These calculated values have been blurred a little, so none is exact.

Result for PdS2 on PtTeS, approximate r²SCAN+rVV10 with HSE06 band edges level, conduction band offset ΔEc (positive if lower in PtTeS): about 1.18 eV.
With approximate r²SCAN (VASP, relaxed, spin orbit: False), the electron injection barrier shift for As for Si in plane 2 (site 1, with 4 Si as neighbours) at a contact of amorphous Pt0.50Si0.50 on Si, sample 2 is -0.48 eV.
If you need the conduction band offset ΔEc (positive if lower in BN) for I4/mmm SnF4(001) on F-43m BN(100), approximate r²SCAN+rVV10 with HSE06 band edges gives about -4.82 eV.
If you need the lowest energy found relative to the nearest-neighbour configuration for defects 4.76 Å apart in charge state +4 for a V_O-V_O pair in rutile SnO2 (P42/mnm, tetragonal) (remark: v_O–v_O(+4) may not be converged), approximate r2SCAN gives about -0.16 eV.
Approximate HSE06 Eb (Zr_Hf (q = 0) + V_Hf (q = -2) → (Zr_Hf-V_Hf) (q = -2), positive if bound) for Zr on Hf's site next to a vacancy of Hf in HfO2 (Pca21) (remark: Zr_Hf–v_Hf can rearrange into a lower defect; v_Hf can rearrange into a lower defect): about -0.26 eV.
Our approximate HSE06 estimate of the metastable (0/−1) defect level above the top of the valence band for a V_Zn-V_Zn pair in ZnTe (F-43m, cubic) (remark: the host may rearrange around v_Zn–v_Zn(0); v_Zn–v_Zn can rearrange into a lower defect) is 0.9 eV.
In approximate HSE06, the Eb (neutral defects, positive if bound) associated with a V_Ga-V_N pair in hexagonal GaN is about 3.65 eV.
In the approximate PBE0 description of a C_Si-Li_i pair in alpha-quartz SiO2 (remark: C_Si–Li_i can rearrange into a lower defect), the (+1/0) defect level above the top of the valence band is about 5.84 eV.
[approximate r²SCAN+rVV10 with HSE06 band edges] The conduction band offset ΔEc (positive if lower in MoS2) for the LaOCl/MoS2 vdW heterojunction is 2.12 eV.
As for a Ca_Ga-Ca_Ga pair in α-GaN, the lowest energy found relative to the nearest-neighbour configuration for defects 4.5 Å apart in charge state -2 with approximate r2SCAN comes out at about -0.23 eV.
According to approximate r²SCAN with HSE06 band edges, the electron barrier height for AuCu/4H-SiC(000-1) (remark: this method failed its lab check) equals 1.26 eV.
For the Ge/Si(001) heterostructure with an interfacial Ge or Si atom replaced by Bi (1.69 x 10^14 cm^-2), the approximate r2SCAN dopant segregation energy (interface minus Si bulk) is about 0.03 eV.
Turning to the BaMg2Bi2(0001)/WSe2(0001) interface, the approximate r²SCAN+rVV10 work of separation amounts to about 0.4 J/m2.
At the approximate r²SCAN (Ansatz, on VASP's structure) level, the electron injection barrier shift for substitutional Sn on Si site 1 of plane 4, with 4 Si nearest neighbors, in sample 14 of an amorphous Ti0.50Si0.50 contact to Si is about 0.18 eV.
